Output of a DFT surrogate for real and hypothetical materials:

TiMoGe (P4/nmm) | ML-DFT (r2SCAN) | interband imaginary permittivity ε″ at 1.25 eV 33
Ti$_2$MnAl$_2$Te$_7$ (P3m1) | ML-r2SCAN+rVV10 | interband imaginary permittivity ε″ at 1.25 eV 4.9
Ca$_2$Ta$_6$Mn$_4$FeSi$_4$Rh$_3$ (P$\bar{4}$m2) | ML-DFT (r2SCAN) | interband imaginary permittivity ε″ at 1.25 eV 25
ScY$_3$Te$_4$ (Cmmm) | ML-r2SCAN+rVV10 | interband imaginary permittivity ε″ at 1.25 eV 2.8
Ba$_9$Ga$_{12}$Sn$_4$Rh$_8$ (I4/mmm) | ML-DFT (r2SCAN) | interband imaginary permittivity ε″ at 1.25 eV 22
Ca$_2$La$_2$Rh$_3$ (R$\bar{3}$m) | ML-DFT (r2SCAN) | interband imaginary permittivity ε″ at 1.25 eV 29
Ca$_5$CuAg$_2$ (Pbam) | ML-DFT (r2SCAN) | interband imaginary permittivity ε″ at 1.25 eV 21
TiRhCuAl (F$\bar{4}$3m) | ML-DFT (r2SCAN) | interband imaginary permittivity ε″ at 1.25 eV 23
Co3Rh2Pt2 (C2/m) | ML-DFT (r2SCAN) | interband imaginary permittivity ε″ at 1.25 eV 51
Ir$_2$SnSb$_2$ (P6$_3$/mmc) | ML-DFT (r2SCAN) | interband imaginary permittivity ε″ at 1.25 eV 21
CaMg$_4$Ag$_2$Pd$_6$ (P$\bar{6}$m2) | ML-DFT (r2SCAN) | interband imaginary permittivity ε″ at 1.25 eV 17
MgAu3Mo2 (P4/mmm) | ML-DFT (r2SCAN) | interband imaginary permittivity ε″ at 1.25 eV 36
LuCa$_2$Co$_2$ (I4/mmm) | ML-DFT (r2SCAN) | interband imaginary permittivity ε″ at 1.25 eV 22
ZrNiAuZn (P6$_3$mc) | ML-DFT (r2SCAN) | interband imaginary permittivity ε″ at 1.25 eV 16
Mn$_5$Co$_{15}$Ni$_2$Ge$_4$Ir$_6$ (Cmm2) | ML-DFT (r2SCAN) | interband imaginary permittivity ε″ at 1.25 eV 33
Ag$_5$Pt$_2$Au$_5$ (P4/mmm) | ML-DFT (r2SCAN) | interband imaginary permittivity ε″ at 1.25 eV 18